Calculated results with some random noise added

monoclinic HfO2 [P21/c], Ba on Hf's site next to interstitial Cu by approximate HSE06 hybrid DFT (remark: the host may rearrange around Ba_Hf(0)) → association energy for neutral pair from neutral constituents (positive = bound) 5.73 eV